YZn12 deposited on In2AsP(001) was studied in ML-r2SCAN with HSE06 band edges (remark: this method failed a lab check), where its electron Schottky barrier equals -0.2 eV.

ZrMo2 on AlGaN2(10-10) was studied in ML-r2SCAN with HSE06 band edges (remark: this method failed a lab check), where its electron Schottky barrier equals 1.6 eV.

ZrW2 deposited on Si(110) was studied in ML-r2SCAN with HSE06 band edges (remark: this method failed a lab check), where its electron Schottky barrier equals 0.3 eV.

Within ML-r2SCAN with HSE06 band edges, VIr on AlGaN2(000-1) (remark: this method failed a lab check) is found to have an electron Schottky barrier of 1.5 eV.

Within ML-r2SCAN with HSE06 band edges, VPt on β-Ga2O3(010) (remark: this method failed a lab check) is found to have an electron Schottky barrier of 0.3 eV.

Within ML-r2SCAN with HSE06 band edges, IrSi on AlGaN2(0001) (remark: this method failed a lab check) is found to have an electron Schottky barrier of 1.8 eV.

IrGa deposited on InAlAs2(001) was studied in ML-r2SCAN with HSE06 band edges (remark: this method failed a lab check), where its electron Schottky barrier equals 0.6 eV.

Within ML-r2SCAN with HSE06 band edges, RhPb deposited on ZnSe(001) (remark: this method failed a lab check) is found to have an electron Schottky barrier of 1.3 eV.

Within ML-r2SCAN with HSE06 band edges, YPb3 deposited on Si(111) (remark: this method failed a lab check) is found to have an electron Schottky barrier of 0.3 eV.

Within ML-r2SCAN with HSE06 band edges, Ti5Si3 deposited on c-BN(110) (remark: this method failed a lab check) is found to have an electron Schottky barrier of 3.1 eV.

Ag3In deposited on BAs(001) was studied in ML-r2SCAN with HSE06 band edges (remark: this method failed a lab check), where its electron Schottky barrier equals 1.4 eV.

VNi2Ga deposited on Si(110), with interfacial Sb was studied in ML-r2SCAN with HSE06 band edges (remark: this method failed a lab check), where its electron Schottky barrier equals 0.3 eV.

Within ML-r2SCAN with HSE06 band edges, Y2In deposited on ZnO(10-10) (remark: this method failed a lab check) is found to have an electron Schottky barrier of -0.2 eV.

Within ML-r2SCAN with HSE06 band edges, MgRh on Si(001), with segregated Sn (remark: this method failed a lab check) is found to have an electron Schottky barrier of 0.5 eV.

Within ML-r2SCAN with HSE06 band edges, Co deposited on N-terminated diamond(110) (remark: this method failed a lab check) is found to have an electron Schottky barrier of 2.6 eV.

VPt2 deposited on InAs(110) was studied in ML-r2SCAN with HSE06 band edges (remark: this method failed a lab check), where its electron Schottky barrier equals -0.4 eV.